# Predictions of a model fitted to DFT

Compound & Space group & System & Functional & Remark & Result \\
\hline
CaScMg$_2$Pd$_4$ & R$\bar{3}$m & (10$\bar{1}$4) surface plane & ML-RPBE & - & DFT-RPBE OH adsorption energy -1.4 eV \\
Nd3Pt4Zn4 & Immm & - & ML-r2SCAN meta-GGA & - & free-carrier plasma frequency 3.9 eV \\
YInS$_3$ & P6$_3$cm & - & ML-DFT (PBEsol) & - & static dielectric constant κ 13 \\
cubic cadmium sulfide (100) deposited on barium tritelluride (101), coincidence cell 3 & - & - & ML-r2SCAN+rVV10 with HSE06 band edges & - & VBO (CdS relative to BaTe$_3$) -0.6 eV \\
amorphous S$_{0.38}$Sb$_{0.35}$Te$_{0.27}$ & - & - & ML-r2SCAN+rVV10 & a learned potential made the glass & mass per unit volume 4.8 g/cm³ \\
Ti$_2$Co$_2$Sn & R$\bar{3}$m & - & ML-DFT (PBEsol) & - & ΔE$_f$ -0.4 eV/atom \\
SrSnSe2 & P4/nmm & - & ML-r2SCAN+rVV10 & - & ΔE$_f$ -1.4 eV/atom \\
Sr$_2$CrUO$_6$ & P2$_1$/c & (011) surface plane & ML-RPBE & - & DFT-RPBE CO adsorption energy -0.7 eV \\
Pt3N4 & P42/mbc & - & ML-HSE06 with spin-orbit coupling & - & predicted band gap E$_g$ 0.2 eV \\
K$_3$Mo$_{11}$WSe$_{24}$O$_8$ & P6$_3$/m & - & ML-HSE06 hybrid DFT & - & predicted band gap E$_g$ 1.1 eV \\
FeBaO2 & P-62m & - & ML-r2SCAN+U & - & predicted band gap E$_g$ 1.6 eV \\
Ba2TiS4 & Pnma & Ga on Ti's site, in the growth that favours it most & ML-r2SCAN+rVV10 with HSE06 band edges & further charges may be stable & E$_{form}$ (E$_F$ at midgap) 0.1 eV \\
TbRhO3 & Pnma & N on O's site & ML-r2SCAN with HSE06 band edges & further charges may be stable; 4f levels left out & ε(0/-) − E$_v$ 1.7 eV \\
ZnCo2GeS4 & No. 121 & Nb-on-Co substitution (NbCo) & an ML model of the study of a defect (r2SCAN, against HSE06's band edges) & further charges may be stable & mid-gap defect formation energy in the most favourable chemical-potential limit 3.0 eV \\
palladium (110)/copper zinc germanium sulfide (110) & - & - & ML-r2SCAN+rVV10 with HSE06 band edges & this method failed a lab check & Φ$_{Bn}$ 0.8 eV \\
Pb(CO$_3$)$_2$ & Pa$\bar{3}$ & - & ML-r2SCAN meta-GGA & - & predicted band gap E$_g$ 2.5 eV \\
MgV$_2$O$_3$ & P$\bar{3}$m1 & - & ML-r2SCAN+U, with HSE06's ε∞ & - & static dielectric constant κ 10 \\
titanium diboride & P6/mmm & (10$\bar{1}$1) surface plane & ML-r2SCAN meta-GGA & - & E$_{ad}$ of F using r²SCAN -1.9 eV \\
ordered Cs$_{0.5}$Li$_{1.5}$Si$_2$O$_5$ & C2/m & - & ML-r2SCAN+rVV10 & - & electron effective mass m* 0.5 m0 \\
AlTe & Fm-3m & Al and Te on each other's sites, charge: 0 & ML-r2SCAN+rVV10 & - & energy required to interchange two atoms on nearby lattice sites 1.8 eV \\
Mn2AgAu8 & C2/m & - & ML-r2SCAN meta-GGA & - & room-temperature resistivity 12 μΩ·cm \\
Ni8Cd8OTe3Se12 & C2 & - & ML-r2SCAN meta-GGA & - & ε$_{elec}$ from r2SCAN 11 \\
LaY$_3$Co$_8$ & R3m & - & ML-r2SCAN meta-GGA & - & free-carrier plasma frequency 2.6 eV \\
Hf$_2$ZrTa$_3$ & Cmmm & - & ML-r2SCAN meta-GGA & - & bulk modulus 135 GPa \\